Surrogate-model predictions

crystal & theory & remark & ideal work of separation [J/m2] \\
\hline
Pnnm CuSe2(010) on R-3 CaMgC2O6(10-11) & estimated r2SCAN+rVV10 & this method failed a lab check: work of separation & 0.28 \\
TiSi$_2$(111) (Fddd) on a CuSe$_2$(010) (Pnnm) substrate & estimated r2SCAN+rVV10 & - & 1.73 \\
CsPbBr$_3$(110) (Pm$\bar{3}$m) on a KYS$_2$(10$\bar{1}$4) (R$\bar{3}$m) substrate & estimated r2SCAN+rVV10 & - & 0.34 \\
Cu$_3$Au(100) (Pm$\bar{3}$m) on a BiGaO$_3$(001) (Pcca) substrate & estimated r2SCAN+rVV10 & this method failed a lab check: work of separation & 1.17 \\
CaAg(001) (Cmcm) on a RuO$_2$(100) (P4$_2$/mnm) substrate & estimated r2SCAN+rVV10 & - & 2.93 \\
RbHoS$_2$(10$\bar{1}$4) (R$\bar{3}$m) on a Ge(110) (Fd$\bar{3}$m) substrate & estimated r2SCAN+rVV10 & - & 0.64 \\
Rb$_2$Se(111) (Fm$\bar{3}$m) on a Rb$_2$HgO$_2$(001) (I4/mmm) substrate & estimated r2SCAN+rVV10 & - & 0.25 \\
ZnWO$_4$(010) (P2/c) on an AlGaN$_2$(010) (Pmc2$_1$) [wurtzite (10-10)] substrate & estimated r2SCAN+rVV10 & - & 1.78 \\